Machine-learning estimates, not calculations

Within ML-predicted hybrid DFT (HSE06), the hafnium-arsenic pair (Hf_{Sn}–As_{Sn}) in tetragonal rutile SnO₂ is found to have a binding energy (positive if bound) for As_{Sn}• + Hf_{Sn}× ⇌ (As_{Sn}–Hf_{Sn})• of 0.17 eV.
Within surrogate hybrid DFT (HSE06), the selenium-sulfur pair (Se_{O}–S_{O}) in cubic Y₂O₃ is found to have a binding energy (positive if bound) for neutral pair from neutral constituents of 0.35 eV.
Within ML-predicted hybrid DFT (HSE06), the nickel-chlorine pair (Niᵢ–Clᵢ) in 2H-AlN is found to have a binding energy (positive if bound) for Clᵢ• + Niᵢ•• ⇌ (Clᵢ–Niᵢ)••• of -0.87 eV.
The zinc-palladium pair (Zn_{Si}–Pd_{Si}) in diamond cubic Si (space group Fd3̄m, No. 227) was studied in ML-estimated hybrid DFT (HSE06), where its binding energy (positive if bound) for Pd_{Si}• + Zn_{Si}′ ⇌ (Pd_{Si}–Zn_{Si})× equals 1.93 eV.
Within ML-hybrid DFT (HSE06), the chromium-tungsten pair (Crᵢ–W_{Al}) in rhombohedral perovskite LaAlO₃ is found to have a binding energy (positive if bound) for W_{Al}••• + Crᵢ•• ⇌ (W_{Al}–Crᵢ)••••• of -0.71 eV.
Within ML-estimated hybrid DFT (HSE06), La on Zn's site next to a vacancy of Zn in wurtzite ZnO (space group P63mc) is found to have a binding energy (positive if bound) for La_{Zn}• + V_{Zn}′ ⇌ (La_{Zn}–V_{Zn})× of 1.17 eV.
Te on S's site next to Te on S's site in 2H-MoS2 (space group P63/mmc) was studied in ML-hybrid DFT (HSE06), where its binding energy (positive if bound) for Te_{S}× + Te_{S}× ⇌ (Te_{S}–Te_{S})× equals -0.13 eV.
Re on Ga's site next to Zr on Ga's site in beta-Ga2O3 (space group C2/m) was studied in ML-hybrid DFT (HSE06), where its binding energy (positive if bound) for neutral pair from neutral constituents equals 0.15 eV.
Within estimated hybrid DFT (HSE06), O on Ge's site next to interstitial Mn in diamond-cubic Ge (space group Fd-3m) is found to have a binding energy (positive if bound) for O_{Ge}× + Mnᵢ• ⇌ (O_{Ge}–Mnᵢ)• of 1.87 eV.
The titanium-titanium pair (Ti_{In}–Ti_{In}) in bixbyite In₂O₃ was studied in ML-estimated hybrid DFT (HSE06), where its binding energy (positive if bound) for Ti_{In}• + Ti_{In}• ⇌ (Ti_{In}–Ti_{In})•• equals -0.25 eV.
Within ML-predicted hybrid DFT (HSE06), the chlorine-barium pair (Cl_{O}–Ba_{Zr}) in m-ZrO₂ is found to have a binding energy (positive if bound) for neutral pair from neutral constituents of 4.01 eV.
The hydrogen-tantalum pair (Hᵢ–Ta_{Al}) in zinc-blende AlAs was studied in ML-estimated hybrid DFT (HSE06), where its binding energy (positive if bound) for n-type limit, EF = Ec equals 0.41 eV.
Within surrogate hybrid DFT (HSE06), the zinc-phosphorus pair (Zn_{Cu}–P_{O}) in cuprite Cu₂O is found to have a binding energy (positive if bound) for P_{O}× + Zn_{Cu}• ⇌ (P_{O}–Zn_{Cu})• of 0.57 eV.
The selenium-oxygen pair (Se_{As}–O_{As}) in zinc-blende GaAs was studied in ML-hybrid DFT (HSE06), where its binding energy (positive if bound) for p-type limit, EF = Ev equals -0.15 eV.
Zr on C's site next to interstitial F in 4H-SiC (space group P63mc) was studied in ML-estimated hybrid DFT (HSE06), where its binding energy (positive if bound) for n-type limit, EF = Ec equals 0.86 eV.
Within surrogate hybrid DFT (HSE06), Hf on In's site next to Sc on Ga's site in CuAu-I ordered InGaAs2 (space group P-4m2) (an ordered alloy) is found to have a binding energy (positive if bound) for neutral pair from neutral constituents of 0.03 eV.
Ga on P's site next to interstitial Fe in zinc-blende GaP (space group F-43m) was studied in surrogate hybrid DFT (HSE06), where its binding energy (positive if bound) for neutral pair from neutral constituents equals 1.41 eV.
Mg on Ga's site next to Mn on Zn's site in InGaZnO4 (space group P2/m) (an ordered alloy) was studied in ML-hybrid DFT (HSE06), where its binding energy (positive if bound) for Mg_{Ga}′ + Mn_{Zn}•• ⇌ (Mg_{Ga}–Mn_{Zn})• equals 0.84 eV.
The titanium-titanium pair (Ti_{Ga}–Ti_{Ga}) in wurtzite GaN (space group P6₃mc, No. 186) was studied in surrogate hybrid DFT (HSE06), where its binding energy (positive if bound) for Ti_{Ga}× + Ti_{Ga}• ⇌ (Ti_{Ga}–Ti_{Ga})• equals 0.23 eV.
Within surrogate hybrid DFT (HSE06), Zr on Sc's site next to interstitial C in cubic Sc2O3 (space group Ia-3) is found to have a binding energy (positive if bound) for Zr_{Sc}• + Cᵢ•• ⇌ (Zr_{Sc}–Cᵢ)••• of -0.27 eV.
The vacancy-tin pair (V_{B}–Sn_{B}) in zinc-blende BAs was studied in ML-predicted hybrid DFT (HSE06), where its binding energy (positive if bound) for Sn_{B}• + V_{B}′′ ⇌ (Sn_{B}–V_{B})′ equals 1.51 eV.
Interstitial vanadium next to a gallium-on-zinc substitution in zinc-blende ZnS (space group F4̄3m, No. 216) was studied in surrogate hybrid DFT (HSE06), where its binding energy (positive if bound) for Ga_{Zn}• + vanadiumᵢ× ⇌ (Ga_{Zn}–vanadiumᵢ)• equals 0.4 eV.
Within ML-estimated hybrid DFT (HSE06), the vacancy-scandium pair (V_{N}–Sc_{Si}) in beta-Si₃N₄ (space group P6₃/m, No. 176) is found to have a binding energy (positive if bound) for Sc_{Si}′ + V_{N}′′ ⇌ (Sc_{Si}–V_{N})′′′ of 0.12 eV.
Within surrogate hybrid DFT (HSE06), the lithium-potassium pair (Liᵢ–K_{Sn}) in alpha-SnO is found to have a binding energy (positive if bound) for K_{Sn}′ + Liᵢ• ⇌ (K_{Sn}–Liᵢ)× of 0.37 eV.
The vacancy-strontium pair (V_{Zr}–Sr_{Zr}) in ordered Hf₀.₅Zr₀.₅O₂ (space group Pc, No. 7) (ordered alloy structure) was studied in estimated hybrid DFT (HSE06), where its binding energy (positive if bound) for Fermi level at the host's own trapped hole's level equals 1.19 eV.
The lithium-carbon pair (Liᵢ–Cᵢ) in C (space group Fd3̄m, No. 227) was studied in ML-hybrid DFT (HSE06), where its binding energy (positive if bound) for p-type limit, EF = Ev equals 1.04 eV.
The nickel-iron pair (Niᵢ–Feᵢ) in zinc-blende Si₀.₅Ge₀.₅ (space group F4̄3m, No. 216) (ordered alloy structure) was studied in estimated hybrid DFT (HSE06), where its binding energy (positive if bound) for p-type limit, EF = Ev equals 0.14 eV.
Within ML-hybrid DFT (HSE06), the vacancy-gallium pair (V_{N}–Ga_{B}) in h-BN is found to have a binding energy (positive if bound) for neutral pair from neutral constituents of 3.39 eV.
The chromium-zirconium pair (Crᵢ–Zr_{Ca}) in Ca1 F2 (space group Fm3̄m, No. 225) was studied in estimated hybrid DFT (HSE06), where its binding energy (positive if bound) for Zr_{Ca}•• + Crᵢ•• ⇌ (Zr_{Ca}–Crᵢ)•••• equals -1.15 eV.
Zn on Si's site next to interstitial F in HfSiO4 (space group I41/amd) was studied in ML-hybrid DFT (HSE06), where its binding energy (positive if bound) for Zn_{Si}′ + Fᵢ′ ⇌ (Zn_{Si}–Fᵢ)′′ equals 0.59 eV.
The zirconium-niobium pair (Zr_{La}–Nb_{La}) in hexagonal La₂O₃ was studied in estimated hybrid DFT (HSE06), where its binding energy (positive if bound) for Nb_{La}′′ + Zr_{La}′ ⇌ (Nb_{La}–Zr_{La})′′′ equals 0.33 eV.
Within ML-hybrid DFT (HSE06), the zinc-oxygen pair (Zn_{W}–O_{S}) in 2H-WS₂ is found to have a binding energy (positive if bound) for neutral pair from neutral constituents of 0.38 eV.